Predictions of a model fitted to DFT for materials that may not exist.

- Ga0.5In0.5Sb/In0.6875Al0.25Ga0.0625As0.5P0.5 heterostructure (substrate: InAs0.8125Sb0.1875(001)): ML-HSE06+SOC (remark: this method failed a lab check) ΔEc (In0.6875Al0.25Ga0.0625As0.5P0.5 relative to In0.5Ga0.5Sb) -0.3 eV
- barium molybdenum fluoride (BaMoF7) [P21/c, #14]: ML-r²SCAN+U (remark: without LO-TO splitting) ω_max(Γ) 658 cm-1
- iron manganese silicide (Fe2MnSi) [Ama2, #40], (100) surface plane: an ML model of the study of adsorption in HSE06+D4 (starting from r²SCAN's structures) ΔE_ads of H (HSE06-D4) -0.9 eV
- Ba6Sr3La2YSb9 [P21, #4], (20-1) surface plane: ML-r²SCAN+rVV10 surface energy per unit area 0.7 J/m²
- K2Ge(PO4)2 [P-3, #147]: ML-r²SCAN electron effective mass m* 0.6 m0
- a-Ge–Te–Se (27 at.% Ge, 62 at.% Te and 11 at.% Se): ML-r²SCAN+D3 (remark: a learned potential made the glass) energy of formation per atom 0.0 eV per atom
- CaCd2O3 [P-3m1], interstitial Ca: ML-r²SCAN with HSE06 band edges (remark: further charges may be stable) transition level ε(+1/0) measured from the VBM 2.4 eV
- a-Pb0.69Te0.31Ox: ML-r²SCAN+rVV10 (remark: a learned potential made the glass) modulus of elasticity in tension 29 GPa